Machine-learning estimates, not calculations

ML-r2SCAN+rVV10 run on La(001) on Mo2C(101) (ζ-Fe2N structure) (remark: this method has passed no lab check, and failed one on pairs that react) finished: reversible work per unit area to separate the interface into two free surfaces = 3.3 J/m²
ML-r2SCAN+rVV10 run on Fm-3m Pt(111) on P6222 NbGe2(10-10) finished: work per unit area to separate the interface into two free surfaces = 3.9 J/m²
ML-r2SCAN+rVV10 run on tetragonal Ta5Ge3 (101) grown on body-centered cubic Nb (110) finished: work per unit area to separate the interface into two free surfaces = 4 J/m²
ML-r2SCAN+rVV10 run on cubic TiC (100) grown on hexagonal NiSb (10-11) finished: work per unit area to separate the interface into two free surfaces = 2.1 J/m²
ML-r2SCAN+rVV10 run on NbO (110)/Ni (111) interface (remark: this method has passed no lab check, and failed one on pairs that react) finished: reversible work per unit area to separate the interface into two free surfaces = 3.3 J/m²
ML-r2SCAN+rVV10 run on Fm-3m TaC(100) on Fm-3m ScSb(100) finished: work per unit area to separate the interface into two free surfaces = 1 J/m²
ML-r2SCAN+rVV10 run on cubic RhSi (110) grown on cubic Ca3BiN (110) (remark: this method failed a lab check: work of separation) finished: work per unit area to separate the interface into two free surfaces = 2 J/m²
ML-r2SCAN+rVV10 run on hexagonal Ru (10-11) grown on trigonal CdAs2O6 (10-10) (remark: this method failed a lab check: work of separation) finished: work per unit area to separate the interface into two free surfaces = 3 J/m²
ML-r2SCAN+rVV10 run on cubic GaSb (110) grown on monoclinic SrBiO3 (10-1) finished: work per unit area to separate the interface into two free surfaces = 1.8 J/m²
ML-r2SCAN+rVV10 run on AlB2-type YbSi2 (10-11) grown on hexagonal Hf (0001) finished: work per unit area to separate the interface into two free surfaces = 3.2 J/m²
ML-r2SCAN+rVV10 run on trigonal ZrTe2 (0001) grown on tetragonal Ba2HfS4 (110) (remark: this method failed a lab check: work of separation) finished: work per unit area to separate the interface into two free surfaces = 0.2 J/m²
ML-r2SCAN+rVV10 run on Pt(111) on B-ended MoB2(0001) (rhombohedral MoB2 structure) (remark: this method has passed no lab check, and failed one on pairs that react) finished: reversible work per unit area to separate the interface into two free surfaces = 3.5 J/m²